Cs7PH12IO displays an ML-estimated volume per atom of 27.3 Å³.
- I2RuSeF6: ML-estimated volume per atom ~ 18.95 Å³/atom
Datasheet — In3Cr2N6
ML-estimated volume per atom ........ 12.75 Å³ per atom
Q: What is the ML-estimated average volume per atom of KH3B4O8?
A: 10.4 Å³.